Predictions of a model fitted to DFT (not first-principles results):

ML-HSE06 + spin-orbit coupling predicts that the interface of Al0.5In0.5P with InAs, strained to InAs (001) (remark: this method failed a lab check) has a conduction-band offset (second layer minus the first layer) of -0.76 eV. ML-HSE06 + spin-orbit coupling gives the interface of InAs with In0.6875Al0.125Ga0.1875As, strained to InAs (001) (remark: this method failed a lab check) a conduction-band offset (second layer minus the first layer) of 0.17 eV. ML-HSE06 + spin-orbit coupling predicts that the interface of Cd0.9375Hg0.0625S with Hg0.375Mg0.625S0.8125Te0.1875, strained to GaAs (001) (remark: this method failed a lab check) has a conduction-band offset (second layer minus the first layer) of 0.26 eV. ML-HSE06 + spin-orbit coupling gives the interface of AlSb with AlN, strained to GaN (0001) (remark: this method failed a lab check) a conduction-band offset (second layer minus the first layer) of 1.02 eV. ML-HSE06 + spin-orbit coupling predicts that the interface of Hg0.5625Mg0.4375S0.75Te0.25 with InP0.875As0.125, strained to InP (001) (remark: this method failed a lab check) has a conduction-band offset (second layer minus the first layer) of 0.30 eV. ML-HSE06 + spin-orbit coupling predicts that the interface of Ga0.1875In0.8125As with Ga0.625In0.375As, strained to GaAs0.125Sb0.875 (001) (remark: this method failed a lab check) has a conduction-band offset (second layer minus the first layer) of 0.08 eV. ML-HSE06 + spin-orbit coupling gives the interface of AlSb with In0.5Al0.5As0.5625Sb0.4375, strained to GaSb (001) (remark: this method failed a lab check) a conduction-band offset (second layer minus the first layer) of -0.58 eV. ML-HSE06 + spin-orbit coupling gives Hg0.5625Zn0.4375S0.9375Te0.0625/In0.1875Al0.0625Ga0.75As0.875Sb0.125 on GaAs(001) (remark: this method failed a lab check) a conduction-band offset (second layer minus the first layer) of 0.70 eV. ML-HSE06 + spin-orbit coupling gives In0.4375Al0.5625As/In0.875Ga0.125P on GaAs(110) (remark: this method failed a lab check) a conduction-band offset (second layer minus the first layer) of -0.15 eV. ML-HSE06 + spin-orbit coupling predicts that the interface of Ga0.5625In0.4375As with In0.125Al0.3125Ga0.5625As, strained to InAs (001) (remark: this method failed a lab check) has a conduction-band offset (second layer minus the first layer) of 0.40 eV. ML-HSE06 + spin-orbit coupling predicts that the interface of GaSb0.4375As0.5625 with InP, strained to GaAs0.5625Sb0.4375 (001) (remark: this method failed a lab check) has a conduction-band offset (second layer minus the first layer) of -0.13 eV. ML-HSE06 + spin-orbit coupling predicts that GaAs0.4375Sb0.5625/In0.25Al0.75As0.5625Sb0.4375 on InP(001) (remark: this method failed a lab check) has a conduction-band offset (second layer minus the first layer) of 0.45 eV. ML-HSE06 + spin-orbit coupling predicts that the interface of Ga0.8125In0.1875P with Ga0.3125In0.6875As, strained to GaP (001) (remark: this method failed a lab check) has a conduction-band offset (second layer minus the first layer) of -0.72 eV. ML-HSE06 + spin-orbit coupling predicts that the interface of Ga0.5In0.5As with Ga0.5625In0.4375As, strained to GaAs (110) (remark: this method failed a lab check) has a conduction-band offset (second layer minus the first layer) of 0.01 eV. ML-HSE06 + spin-orbit coupling predicts that Si0.375Ge0.625/Al0.9375Ga0.0625P on Ge(001) (remark: this method failed a lab check) has a conduction-band offset (second layer minus the first layer) of -0.25 eV. ML-HSE06 + spin-orbit coupling gives the interface of ZnSe with Mg0.9375Hg0.0625S, strained to Al0.25Ga0.75As (001) (remark: this method failed a lab check) a conduction-band offset (second layer minus the first layer) of 0.13 eV. ML-HSE06 + spin-orbit coupling predicts that InAs0.625P0.375/Zn0.875Cd0.125S0.75Te0.25 on Zn0.75Cd0.25Se(001) (remark: this method failed a lab check) has a conduction-band offset (second layer minus the first layer) of 0.63 eV. ML-HSE06 + spin-orbit coupling gives In0.75Al0.25As/Zn0.5625Cd0.4375Se0.9375Te0.0625 on InP(110) (remark: this method failed a lab check) a conduction-band offset (second layer minus the first layer) of 0.00 eV. ML-HSE06 + spin-orbit coupling gives the interface of AlP0.8125As0.1875 with Ga0.125In0.875As, strained to GaP (001) (remark: this method failed a lab check) a conduction-band offset (second layer minus the first layer) of -0.32 eV. ML-HSE06 + spin-orbit coupling gives the interface of In0.375Al0.625As0.9375Sb0.0625 with GaP0.6875As0.3125, strained to GaAs (001) (remark: this method failed a lab check) a conduction-band offset (second layer minus the first layer) of 0.00 eV. ML-HSE06 + spin-orbit coupling gives the interface of In0.3125Ga0.6875As0.8125Sb0.1875 with GaSb0.875As0.125, strained to InAs (110) (remark: this method failed a lab check) a conduction-band offset (second layer minus the first layer) of 0.74 eV. ML-HSE06 + spin-orbit coupling gives the interface of In0.625Al0.375As0.6875Sb0.3125 with In0.6875Al0.3125As0.75Sb0.25, strained to AlSb (001) (remark: this method failed a lab check) a conduction-band offset (second layer minus the first layer) of -0.11 eV. ML-HSE06 + spin-orbit coupling predicts that the interface of MgSe0.75S0.25 with Al0.6875In0.3125As, strained to GaSb (001) (remark: this method failed a lab check) has a conduction-band offset (second layer minus the first layer) of -0.33 eV. ML-HSE06 + spin-orbit coupling gives the interface of InP with AlSb, strained to In0.25Al0.75As (001) (remark: this method failed a lab check) a conduction-band offset (second layer minus the first layer) of 0.41 eV. ML-HSE06 + spin-orbit coupling gives the interface of Hg0.375Cd0.125Mg0.5Te with HgTe, strained to MgTe (110) (remark: this method failed a lab check) a conduction-band offset (second layer minus the first layer) of -0.86 eV. ML-HSE06 + spin-orbit coupling predicts that the interface of Ga0.875Al0.125Sb with Al0.75In0.25Sb, strained to InP (001) (remark: this method failed a lab check) has a conduction-band offset (second layer minus the first layer) of -0.10 eV. ML-HSE06 + spin-orbit coupling predicts that the interface of MgS with InP, strained to GaAs (001) (remark: this method failed a lab check) has a conduction-band offset (second layer minus the first layer) of -0.79 eV. ML-HSE06 + spin-orbit coupling gives the interface of GaSb with In0.3125Ga0.6875As0.3125Sb0.6875, strained to InP (001) (remark: this method failed a lab check) a conduction-band offset (second layer minus the first layer) of -0.43 eV. ML-HSE06 + spin-orbit coupling predicts that In0.3125Ga0.6875As0.625P0.375/Zn0.5Mg0.5S0.875Te0.125 on GaAs(001) (remark: this method failed a lab check) has a conduction-band offset (second layer minus the first layer) of 0.45 eV. ML-HSE06 + spin-orbit coupling predicts that the interface of In0.8125Al0.1875As0.1875P0.8125 with Ga0.5625Al0.4375Sb, strained to In0.875Ga0.125As0.8125P0.1875 (001) (remark: this method failed a lab check) has a conduction-band offset (second layer minus the first layer) of 0.62 eV. ML-HSE06 + spin-orbit coupling predicts that the interface of CdTe0.625Se0.375 with CdTe, strained to Cd0.5625Mg0.4375Te (001) (remark: this method failed a lab check) has a conduction-band offset (second layer minus the first layer) of 0.32 eV. ML-HSE06 + spin-orbit coupling gives the interface of Hg0.125Mg0.875S0.75Se0.25 with Al0.6875Ga0.3125As0.6875Sb0.3125, strained to GaAs0.5Sb0.5 (001) (remark: this method failed a lab check) a conduction-band offset (second layer minus the first layer) of 0.46 eV.